Throughout this document, values are a machine-learned model's estimates of what the named functional would produce, not calculations or measurements. Some random noise has been added.

In estimated HSE06, the binding energy (separated minus paired, all defects neutral) associated with a defect pair in SiGe with one Hf atom in an interstitial position next to Ru at a site normally held by Si is about 2.1 eV.
[estimated HSE06] The binding energy (drop in energy from two distant neutral defects to one neutral pair) for the 1NN complex of the Ni_Si substitutional defect with the W_i defect in silicon is 2.3 eV.
Estimated HSE06 binding energy of the added interstitial for the complex formed when an extra H atom between lattice sites joins the Be3V complex in Ge (Fd-3m) (remark: all defects neutral): 2.36 eV.
Property: incremental binding energy (separate cluster and interstitial minus the combined complex, all neutral); system: a single Hf interstitial bound to a vacancy decorated with three Te on adjacent substitutional sites in Ge (Fd-3m); estimated HSE06 value: 1.68 eV.
Note on one C atom in an interstitial position bound to a vacancy decorated with four In on adjacent substitutional sites in silicon (remark: all defects neutral): binding energy of the added interstitial with estimated HSE06 is 1.54 eV.
Applied to Co substituting for Ge and substitutional Ga side by side in germanium, estimated HSE06 gives the pair binding energy (energy of the isolated neutral defects minus that of the neutral pair) as about 0.1 eV.
The interstitial trapping energy (energy before capture minus energy after, neutral charge states throughout) for the S3V cluster in silicon after capturing one S atom in an interstitial position, according to estimated HSE06, is 2.68 eV.
Going by estimated HSE06, the vacancy-dopant cluster binding energy (amount by which the neutral cluster lies below all its isolated neutral parts) for a vacant site bordered by one Ga and three As in substitutional positions in silicon should be about 6.8 eV.
[estimated HSE06] The vacancy-dopant cluster binding energy (amount by which the neutral cluster lies below all its isolated neutral parts) for the dopant-decorated vacancy BBi2V in silicon is 4.7 eV.
Within estimated HSE06, the sequential binding energy (energy with which the preformed neutral cluster holds one further neutral interstitial) for Al at an interstitial site held at the vacancy-centred Bi4V cluster in silicon comes to about 1.3 eV.
